Machine-learning estimates, not calculations

diamond cubic silicon, Cl_Si-F_i associate / ML-predicted DFT-HSE06 / pairing energy for Cl_Si• + F_i′ ⇌ (Cl_Si–F_i)× (> 0 is attractive): 1.98 eV
α-quartz SiO2 in P3221, Se on O's site next to Sn on Si's site / estimated DFT-HSE06 / pairing energy for Fermi level at the conduction band minimum (> 0 is attractive): 0.78 eV